# Values estimated by a neural network

We ran ML-r²SCAN with HSE06 band edges on an Au_i center in columbite-type zinc metavanadate (in the growth that favours it most) (remark: further charges may be stable) and found that its formation energy with Fermi level in mid gap is 3.62 eV.